Surrogate-model predictions

formula	symmetry	system	functional	migration barrier [eV]
monoclinic HfO₂	P2₁/c	Feᵢ diffusion, 2+ charge state	ML-estimated r2SCAN	3.42